Surrogate-model predictions for known or invented materials.

According to ML-r2SCAN+rVV10, the ML SnSe/Cu (100) interface has a rigid work of separation of 1.2 J m⁻².